orthorhombic BaPtAl intermetallic in Pnma, no. 62, (001) facet
functional: ML-DFT-r2SCAN
adsorption energy of OOH by r2SCAN: 1.49 eV

tetragonal LaScGa intermetallic in P4/nmm, no. 129, (001) facet
functional: ML-RPBE
adsorption energy of N by RPBE: -1.49 eV

orthorhombic Ca₂N₃Sb in Cmc2₁, no. 36, (100) facet
functional: an ML model of the study of adsorption in HSE06+D4 (starting from r2SCAN+rVV10's structures)
adsorption energy of S by HSE06+D4: -0.75 eV

tetragonal hafnium tin oxide HfSnO in P4/nmm, no. 129, (100) facet
functional: ML-RPBE
adsorption energy of H by RPBE: -0.31 eV

V5Pd51In8 in I4mm, (110) surface
functional: ML-RPBE
adsorption energy of H by RPBE: -0.40 eV

hexagonal As₂FeLa₅MnTe₄ in P6̄2m, no. 189, (213̄0) facet
functional: ML-RPBE
adsorption energy of N by RPBE: -0.76 eV

K2W6P3S6 in P-62m, (0001) surface
functional: ML-DFT-r2SCAN
adsorption energy of H by r2SCAN: 0.63 eV

hexagonal calcium platinum silicide Ca₁₀Pt₇Si₃ in P6₃/mcm, no. 193, (101̄2) facet
functional: ML-DFT-r2SCAN
adsorption energy of F by r2SCAN: -3.00 eV

tetragonal Ta₂Nb₃ intermetallic in I4/mmm, no. 139, (001) facet
functional: ML-DFT-r2SCAN
adsorption energy of H by r2SCAN: -0.93 eV

tetragonal CCeNTh in P4/mmm, no. 123, (110) facet
functional: ML-DFT-r2SCAN
adsorption energy of F by r2SCAN: -2.41 eV

monoclinic Ag₂Au₃ intermetallic in C2/m, no. 12, (201̄) facet
functional: ML-RPBE
adsorption energy of CO by RPBE: -0.10 eV

orthorhombic Ca₃Au₈ intermetallic in Immm, no. 71, (114) facet
functional: ML-DFT-r2SCAN
adsorption energy of O by r2SCAN: 0.23 eV

tetragonal Ti₂Ni₃Ir₃ intermetallic in P4mm, no. 99, (001) facet
functional: an ML model of the study of adsorption in HSE06 (starting from r2SCAN's structures)
adsorption energy of H by HSE06: -0.86 eV

Rb3Mn5MoO12 in R-3m, (0001) surface
functional: ML-RPBE
adsorption energy of CO by RPBE: -0.27 eV

Hf4ZrMo3C6N2 in R-3m, (10-14) surface
functional: an ML model of the study of adsorption in HSE06 (starting from r2SCAN's structures)
adsorption energy of S by HSE06: -2.16 eV

monoclinic indium aluminum telluride InAlTe₃ in Cc, no. 9, (010) facet
functional: an ML model of the study of adsorption in HSE06 (starting from r2SCAN's structures)
adsorption energy of CO by HSE06: -0.35 eV

monoclinic Ca₂Bi intermetallic in C2/m, no. 12, (010) facet
functional: ML-BEEF-vdW, on RPBE's structures
adsorption energy of Cl by BEEF-vdW: -3.11 eV

orthorhombic Pt₃Pd₅ intermetallic in Cmmm, no. 65, (201) facet
functional: ML-RPBE
adsorption energy of H by RPBE: -0.46 eV

monoclinic platinum selenide Pt₅Se₂ in C2/c, no. 15, (010) facet
functional: ML-RPBE
adsorption energy of H by RPBE: -0.23 eV

monoclinic cesium gadolinium manganese sulfide CsGdMnS₃ in C2, no. 5, (201) facet
functional: ML-RPBE
adsorption energy of Cl by RPBE: -0.78 eV

Mg2Sn3Se8 in P4/mnc, (100) surface
functional: ML-RPBE
adsorption energy of H by RPBE: 0.31 eV

trigonal B₈CdHgPbZr₅ in P3m1, no. 156, (011̄2) facet
functional: an ML model of the study of adsorption in HSE06 (starting from r2SCAN's structures)
adsorption energy of H by HSE06: -0.92 eV

monoclinic strontium nitride Sr₆N₅ in C2/m, no. 12, (010) facet
functional: an ML model of the study of adsorption in HSE06+D4 (starting from r2SCAN's structures)
adsorption energy of Cl by HSE06+D4: -2.96 eV

FeNiPtCu in Pmmm, (001) surface
functional: an ML model of the study of adsorption in HSE06+D4 (starting from r2SCAN's structures)
adsorption energy of H by HSE06+D4: -0.65 eV